Within ML-HSE06, an O vacancy (VO) in orthorhombic C10H6Br2O in P212121 (remark: further charges may be stable) is found to have a transition level ε(+/0) measured from the VBM of 0.54 eV.
Within ML-r²SCAN, melt-quenched amorphous Fe52Y21Si9B18 (remark: a learned potential made the glass) is found to have a dens. of 5.85 g/cm^3.
Within ML-r²SCAN+rVV10, MgB2 (10-11) (P6/mmm)/YF3 (010) (Pnma) (remark: this method failed a lab check) is found to have a work per unit area to separate the interface into two free surfaces of 0.60 J/m².
Lu7PtRhF27 in R3 was studied in ML-r²SCAN, where its predicted band-gap energy equals 1.43 eV.
Within ML-r²SCAN with HSE06 band edges, V2Ga5 deposited on Si (001) (remark: this method failed a lab check) is found to have a ΦBn of 0.50 eV.
Sc9Co4Ga3 in P4/mmm was studied in ML-r²SCAN, where its bulk modulus K equals 85 GPa.
orthorhombic Sr2Cu3Ga5 in Ibam was studied in ML-r²SCAN, where its plasma frequency equals 4.58 eV.
tetragonal ordered Cs2Rb0.25Na0.75FeF6 in P4/nmm was studied in ML-r²SCAN+U and HSE06, where its ε∞ equals 2.21.